ML-r2SCAN meta-GGA gives SrSi$_4$ (No. 63) a zero-point vibrational energy of 42.2 meV atom⁻¹.